# Estimates from a network trained on simulations

When MgSc2O4 in Cmce is calculated with ML-HSE06 with spin-orbit coupling where it matters, averaged at 300 K, over all directions, the mean hole mass in HSE06 is 1.95 mₑ.
When Ca3ReH7 in P63/mmc is calculated with ML-r2SCAN, the hole mass is 4.1 m_e.
We ran ML-r2SCAN on AgCuAsO4 in I-4 and found that its hole mass is 4.1 m_e.
We ran ML-r2SCAN+rVV10, averaged at 300 K on Sr2LaSbO6 in R-3 and found that its mean hole mass is 2.95 mₑ.
When Rb2CaNiMo3F18 in P-1 is calculated with ML-r2SCAN+U, the hole mass is 25.8 m_e.
When Sr3InAs3 in Pnma is calculated with ML-r2SCAN+rVV10, the hole mass is 0.55 m_e.
We ran ML-r2SCAN+rVV10 on O13H14ClP5 in P-1 and found that its hole mass is 13.2 m_e.
We ran ML-r2SCAN+U on CuAs2F8 in C2/m and found that its hole mass is 5.7 m_e.
We ran ML-r2SCAN+rVV10 on Li2AlTl2CdCl13 in C2221 and found that its hole mass is 4.8 m_e.
When MnHfTaO6 in P42nm is calculated with ML-r2SCAN+U, the hole mass is 4.5 m_e.
When ordered Ge0.125Si0.875C in Pmm2 is calculated with ML-r2SCAN, the hole mass is 0.71 m_e.
When YSeBr in Pmmn is calculated with ML-r2SCAN+rVV10, the hole mass is 0.72 m_e.
When H4C7SOF4 in P21/c is calculated with ML-r2SCAN+rVV10, the hole mass is 6.2 m_e.
When Sr3MnTa2O9 in P-3m1 is calculated with ML-r2SCAN+U, the hole mass is 2.83 m_e.
When LiBO2 in Pna21 is calculated with ML-r2SCAN, the hole mass is 3.15 m_e.
When Be4ThN4 in P4/nbm is calculated with ML-r2SCAN, the hole mass is 1.06 m_e.